Machine-learning estimates, not calculations

| Crystal | Theory | Remark | Work of separation [J/m²] |
|---|---|---|---|
| hexagonal WN (10-10)/tetragonal HfH2 (101) interface | ML-estimated r²SCAN+rVV10 | - | 2.5 |
| orthorhombic Ca2SnO4 (010)/tetragonal KrF2 (112) interface | ML-estimated r²SCAN+rVV10 | - | 1.8 |
| trigonal GeO2 (10-11)/cubic CdSe (110) interface | ML-estimated r²SCAN+rVV10 | - | 0.8 |
| hexagonal TaB2 (0001)/tetragonal CuAl2 (211) interface | ML-estimated r²SCAN+rVV10 | - | 4.1 |
| cubic ZnAl2O4 (100)/cubic Si (100) interface | ML-estimated r²SCAN+rVV10 | - | 2.6 |
| Pn-3m SiC2N4(111) on Pnma PbBr2(001) | ML-estimated r²SCAN+rVV10 | - | 0.7 |
| hexagonal TaGe2 (0001)/cubic VN (100) interface | ML-estimated r²SCAN+rVV10 | - | 2 |
| cubic TaIr3 (110)/monoclinic Ga2Se3 (010) interface | ML-estimated r²SCAN+rVV10 | this method failed a lab check: work of separation | 2.6 |
| SiC (11−20) (4H type) covered by Ca (001) | ML-estimated r²SCAN+rVV10 | this method failed its lab check | 2.3 |
| P6/mmm SrAg5(0001) on P4/mmm K2PdCl4(001) | ML-estimated r²SCAN+rVV10 | this method failed a lab check: work of separation | 1.1 |
| Fm-3m ErSb(100) on Cmcm Nb2B3(111) | ML-estimated r²SCAN+rVV10 | - | 2 |
| cubic Ac (110)/tetragonal Ba2Nb5O9 (001) interface | ML-estimated r²SCAN+rVV10 | - | 2.2 |
| hexagonal Os (0001)/monoclinic Bi2Se3O10 (110) interface | ML-estimated r²SCAN+rVV10 | this method failed a lab check: work of separation | 1.3 |
| Cd(0001) on WB(110) (α-MoB structure) | ML-estimated r²SCAN+rVV10 | this method has passed no lab check, and failed one on pairs that react | 1.7 |
| tetragonal ZrSiSe (001)/tetragonal SnO2 (100) interface | ML-estimated r²SCAN+rVV10 | this method failed a lab check: work of separation | 0.3 |
| cubic LaPt2 (100)/orthorhombic YGe3 (010) interface | ML-estimated r²SCAN+rVV10 | - | 3 |
| P6/mmm NbB2(10-11) on I4/mmm ZrH2(101) | ML-estimated r²SCAN+rVV10 | - | 2.8 |
| Fd-3m ZrW2(111) on Im-3m Nb(111) | ML-estimated r²SCAN+rVV10 | - | 5.5 |
| orthorhombic RuB2 (001)/cubic TmIn3 (110) interface | ML-estimated r²SCAN+rVV10 | - | 3.3 |
| hexagonal NbSi2 (0001)/cubic CuI (111)A interface | ML-estimated r²SCAN+rVV10 | this method failed a lab check: work of separation | 1.2 |
| Pmn21 Cu2ZnSiS4(010) on R-3m KPrS2(0001) | ML-estimated r²SCAN+rVV10 | - | 0.3 |
| rhombohedral KBrO3 (11-20)/rhombohedral NaNO3 (10-14) interface | ML-estimated r²SCAN+rVV10 | - | 0.4 |
| MnP-structured PtSi (210) covered by Pt (001) | ML-estimated r²SCAN+rVV10 | this method has passed no lab check, and failed one on pairs that react | 3.7 |
| cubic HfMo2 (100)/tetragonal Cu2CdSiTe4 (001) interface | ML-estimated r²SCAN+rVV10 | this method failed a lab check: work of separation | 2.7 |